tetragonal BPO4(100)/cubic RuSi(110) by ML-r2SCAN+rVV10 with HSE06 band edges → conduction band offset E_c(BPO4) − E_c(RuSi) 2.90 eV
orthorhombic Si2N2O(010)/rhombohedral TlBiS2(01-12) by ML-r2SCAN+rVV10 with HSE06 band edges → conduction band offset E_c(Si2N2O) − E_c(TlBiS2) 4.41 eV
trigonal Se(10-10)/β-BaCu4S3(011) by ML-r2SCAN+rVV10 with HSE06 band edges → conduction band offset E_c(Se) − E_c(BaCu4S3) 0.06 eV
rock-salt KF(100)/cubic Si(111), fit 3 by ML-r2SCAN+rVV10 with HSE06 band edges → conduction band offset E_c(KF) − E_c(Si) 2.28 eV